monoclinic In2BaO4 in #11, Ba antisite on the In site (BaIn); ML-r2SCAN with HSE06 band edges (remark: further charges may be stable); (0/1−) acceptor level above the valence band: 1.1 eV
CdAlSbTe in R3m, Li on Cd's site; ML-DD-RSH-CAM (remark: further charges may be stable); (0/1−) acceptor level above the valence band: 0.1 eV
orthorhombic BiAg2GaS4 in #62, S antisite on the Bi site (SBi); ML-HSE06 hybrid DFT (remark: further charges may be stable); (0/1−) acceptor level above the valence band: 0.7 eV
Te2SO3 in P1, N on O's site; ML-DD-RSH-CAM (remark: further charges may be stable); (0/1−) acceptor level above the valence band: 1.1 eV
orthorhombic Cs2Te3 in #36, H interstitial (H(i)); ML-HSE06 hybrid DFT (remark: further charges may be stable); (0/1−) acceptor level above the valence band: 1.0 eV
Mg3Se2S in Cc, N on Se's site; ML-r2SCAN+rVV10 with HSE06 band edges (remark: further charges may be stable); (0/1−) acceptor level above the valence band: 1.0 eV
monoclinic TaSrON2 in #12, Si at the N position (SiN); ML-HSE06 hybrid DFT (remark: further charges may be stable); (0/1−) acceptor level above the valence band: 1.9 eV
Al2SiO5 in Pnnm, Fe on O's site; ML-HSE06 hybrid DFT (remark: further charges may be stable); (0/1−) acceptor level above the valence band: 5.0 eV